Estimates for ideal, clean interfaces

film of tetragonal CuAl2(110) on cubic PbS(100) / ML-estimated r2SCAN+rVV10 (remark: this method failed a lab check: work of separation) / work of separation 1.04 J/m2
film of hexagonal VP(10-10) on cubic TbHg(111) / ML-estimated r2SCAN+rVV10 / work of separation 2.55 J/m2
film of tetragonal Zr2Si(101) on 413 MAX phase AlTi4N3(0001) / ML-estimated r2SCAN+rVV10 / work of separation 3.72 J/m2
film of orthorhombic NdGaO3(100) on rhombohedral RbTmO2(10-14) / ML-estimated r2SCAN+rVV10 / work of separation 1.25 J/m2
P63/mmc Ti(0001) on Immm Ti3B4(001) / ML-estimated r2SCAN+rVV10 / work of separation 3.84 J/m2
film of hexagonal NbAu2(11-20) on antifluorite Ir2P(100) / ML-estimated r2SCAN+rVV10 / work of separation 5.21 J/m2
P213 CoSi(110) on Fm-3m Li2Te(110) / ML-estimated r2SCAN+rVV10 (remark: this method failed a lab check: work of separation) / work of separation 0.92 J/m2
film of orthorhombic YGe(001) on cubic Co2MnGa(110) / ML-estimated r2SCAN+rVV10 / work of separation 2.59 J/m2
film of rhombohedral Ti8C5(0001) on cubic Mo3Ge(111) / ML-estimated r2SCAN+rVV10 / work of separation 4.51 J/m2
film of D022 NbGa3(001) on orthorhombic CoB(110) / ML-estimated r2SCAN+rVV10 / work of separation 3.71 J/m2
Ru(0001) on Ta2O5(110) (B-type pentoxide structure) / ML-estimated r2SCAN+rVV10 (remark: this method failed a lab check: a work of adhesion's change between two substrates) / work of separation 1.48 J/m2
film of orthorhombic Zr2Se(010) on rhombohedral As(0001) / ML-estimated r2SCAN+rVV10 / work of separation 1.76 J/m2
R-3m Ti8C5(01-15) on Cmcm CaTi2O4(010) / ML-estimated r2SCAN+rVV10 / work of separation 3.37 J/m2
Cu(111) coating on PdSi(111) (MnP structure) / ML-estimated r2SCAN+rVV10 (remark: this method has passed no lab check, and failed one on pairs that react) / work of separation 2.66 J/m2
film of cubic TiIr3(110) on tetragonal Zr2Ni(110) / ML-estimated r2SCAN+rVV10 / work of separation 5.75 J/m2
film of tetragonal Ba2PbO4(001) on cubic GeTe(111) / ML-estimated r2SCAN+rVV10 / work of separation 1.2 J/m2
P63/mmc V2AlC(0001) on P63mc CdSe(0001)A / ML-estimated r2SCAN+rVV10 (remark: this method failed a lab check: work of separation) / work of separation 2.54 J/m2
film of fcc Cu(100) on c-BN(110) / ML-estimated r2SCAN+rVV10 (remark: this method failed a lab check: work of separation) / work of separation 1.45 J/m2
film of tetragonal AlInAs2(001) [zincblende (100)] on trigonal CaMg2As2(10-11) / ML-estimated r2SCAN+rVV10 / work of separation 0.8 J/m2
film of stannite Cu2CdSnTe4(001) on tetragonal CaHI(001) / ML-estimated r2SCAN+rVV10 / work of separation 0.16 J/m2
Al(001) coating on SrF2(111) (fluorite structure) / ML-estimated r2SCAN+rVV10 (remark: this method failed a lab check: a work of adhesion's change between two substrates) / work of separation 0.35 J/m2
film of body-centered tetragonal In(001) on tetragonal MoO2(001) / ML-estimated r2SCAN+rVV10 / work of separation 1.06 J/m2
film of cubic TmMg(100) on olivine-type BeAl2O4(100) / ML-estimated r2SCAN+rVV10 (remark: this method failed a lab check: work of separation) / work of separation 2.26 J/m2
film of cubic LuS(100) on orthorhombic Ru5Si3(010) / ML-estimated r2SCAN+rVV10 / work of separation 2.49 J/m2
Fm-3m ErAs(100) on Pm-3m SrTiO3(100) / ML-estimated r2SCAN+rVV10 (remark: this method failed a lab check: work of separation) / work of separation 2.05 J/m2
film of rhombohedral NaBiO3(0001) on aragonite-type NdBO3(011) / ML-estimated r2SCAN+rVV10 / work of separation 1.28 J/m2
TiN(001) coating on WSi2(110) (molybdenum disilicide structure) / ML-estimated r2SCAN+rVV10 (remark: this method has passed no lab check, and failed one on pairs that react) / work of separation 2.02 J/m2
film of monoclinic TiO(20-1) on orthorhombic PdP2O6(010) / ML-estimated r2SCAN+rVV10 (remark: this method failed a lab check: work of separation) / work of separation 1.7 J/m2
film of trirutile Bi2MgO6(100) on hexagonal CdS(10-10) / ML-estimated r2SCAN+rVV10 / work of separation 1.19 J/m2
Pm-3n Nb3Ge(111) on Fm-3m Cu(100) / ML-estimated r2SCAN+rVV10 / work of separation 3.22 J/m2
Pm-3m Ni3Si(100) on R-3c Al2O3(01-12) / ML-estimated r2SCAN+rVV10 (remark: this method failed a lab check: work of separation) / work of separation 1.94 J/m2
film of cubic Fe(110) on cubic NdB6(111) / ML-estimated r2SCAN+rVV10 / work of separation 3 J/m2